Estimated by a model fitted to DFT

crystal; space group; case; theory; remark; result
Hf0.5Zr0.5O2 in hafnia's polar orthorhombic form, with Hf and Zr in alternate (001) planes; -; Zn_Hf-Mn_i complex; ML-estimated HSE06; shallow levels aren't counted; transition level for +2/+1 relative to the VBM 2.09 eV
θ-Al2O3; -; S-on-O substitution adjacent to a single Ti atom replacing Al; ML-estimated HSE06; shallow levels aren't counted; 0/-1 thermodynamic level (from VBM) 5.51 eV
anatase TiO2; -; O-on-Ti substitution as a nearest neighbour of Ba occupying one Ti site; ML-estimated HSE06; shallow levels aren't counted; transition level for 0/-1 relative to the VBM 1.81 eV
wurtzite ZnO; -; Te on O's site next to Te on O's site; estimated HSE06; shallow levels aren't counted; ε(+2/+1) − E_V 0.83 eV
quartz-type GeO2; -; Ag replacing a Ge atom paired with N replacing an O atom; ML-predicted HSE06; shallow levels aren't counted; transition level above valence band (-1/-2) 3.83 eV
monoclinic HfO2; P21/c; Fe_i-O_i complex; ML-estimated HSE06; shallow levels aren't counted; ε(+2/+1) above the valence band maximum 1.75 eV
rhombohedral LaAlO3; -; B on the Al sublattice as a nearest neighbour of a single Ga atom replacing O; estimated HSE06; shallow levels aren't counted; thermodynamic charge transition level (+1/0) from the valence band 3.19 eV
diamond cubic Si; Fd-3m; interstitial Ni next to interstitial vanadium (V, which isn't a vacancy); ML-estimated HSE; shallow levels aren't counted; transition level above valence band (+1/0) 0.89 eV
monoclinic ZrO2; P21/c; Ti-on-Zr substitution and one Re atom in place of a host Zr atom on neighbouring sites; ML-HSE06; shallow levels aren't counted; ε(0/-1) referenced to the valence band edge 3.84 eV
zinc-blende SiC; -; Te on Si's site next to a vacancy of Si; ML-estimated HSE06; shallow levels aren't counted; ε(+1/0) − E_V 1.65 eV
bixbyite In2O3; Ia-3; Be occupying one In site in the first coordination shell of a single Re atom replacing In; estimated HSE06; shallow levels aren't counted; location of ε(+3/+2) above the valence band edge 1.72 eV
cubic InP; F-43m; single O atom replacing P adjacent to a single In vacancy; estimated HSE06; shallow levels aren't counted; location of ε(0/-1) above the valence band edge 0.43 eV
A-La2O3; -; interstitial Co atom as a nearest neighbour of an extra Mn atom between lattice sites; ML-HSE06; shallow levels aren't counted; thermodynamic -1/-2 level above the valence band 4.79 eV
zinc-blende ZnTe; -; empty Zn lattice site in the first coordination shell of substitutional Nb on the Zn site; estimated HSE06; shallow levels aren't counted; ε(0/-1) above the valence band maximum 0.2 eV
hexagonal BN; -; Ca on B's site next to Cl on N's site; ML-predicted HSE06; shallow levels aren't counted; transition level above valence band (0/-1) 4.85 eV
litharge-type SnO; -; complex of the S_O substitutional defect and Ag substituting for Sn at nearest-neighbour separation; surrogate HSE06; shallow levels aren't counted; +1/0 ionization level above the VBM 0.17 eV